Machine-learned estimates follow: all values approximate what the named method would give, and none is a calculation or measurement. Some random noise has been added.

The table lists the ML-predicted r2SCAN+rVV10 relaxed adhesion energy (work per area to split the interface, minimized over which surface keeps the impurity) for ThO₂(110) coated with TiN(001), with boron at 4.5 atoms per nm² at the boundary (remark: this method failed a lab check: a work of adhesion's change between two substrates) as about 1.0 J/m^2.
Evaluating the binding energy (positive if they attract) (between neutral defects) for Ag on Ge's site next to O on Ge's site in diamond-cubic Ge (Fd-3m) with ML-predicted HSE06 gives 1.62 eV.
For a rhenium–calcium defect pair (Re$_{Cu}$–Ca$_{Cu}$) in cuprite (dicopper oxide), the binding energy (positive if they attract) (between neutral defects) at the ML-predicted HSE06 level of theory is 0.6 eV.
Result for the Ta_i defect at the Ge(100) face beneath a layer of WSi₂ (remark: an idealized interface), ML-predicted r²SCAN level, interface segregation energy (lowest-energy interface site minus semiconductor bulk site): -3.5 eV.
As for S on Ge's site next to interstitial Al in zinc-blende SiGe (F-43m, an ordered alloy), the binding energy (positive if they attract) (between neutral defects) with ML-predicted HSE06 comes out at 2.4 eV.
Result for the O(i)-Al(Ge) associate in zinc blende SiGe (an ordered alloy), ML-predicted HSE06 level, binding energy of the complex (positive if bound) for neutral defects: 1.5 eV.
For Ge on B's site next to interstitial Al in h-BN (P63/mmc), we find the ML-predicted HSE06 binding energy Eb (positive if bound) for neutral defects to be 4.5 eV.
In the ML-predicted HSE06 description of a complex of antimony at the phosphorus position and a nitrogen interstitial in zinc-blende InP, the binding energy E_b (> 0 is attractive) for neutral pair from neutral constituents is 0.3 eV.
Our ML-predicted HSE06 estimate of the Eb (isolated defects minus complex) for neutral defects for Au on Sc's site next to Te on O's site in cubic Sc2O3 (Ia-3) is 2.6 eV.
The ML-predicted r²SCAN separation energy per unit area (after relaxation, impurity kept on the side that minimizes the energy) for an overlayer of NiAl(110) on ReB₂(101̄0) with fluorine at a dose of 8.1e14 cm^-2 at the buried interface (remark: not checked against measurements) is 0.3 J/m^2.
Evaluating the relaxed separation energy per unit area for the Al(001)-on-corundum-structured Al₂O₃(0001) interface carrying carbon at 0.67 monolayer coverage (remark: this method failed a lab check: a work of adhesion's change between two substrates) with ML-predicted r2SCAN+rVV10 gives 1.2 J/m^2.
At the ML-predicted HSE06 level, the binding energy (positive if they attract) (between neutral defects) for a vacancy of O next to C on O's site in cubic Y2O3 (Ia-3) is 3.55 eV.
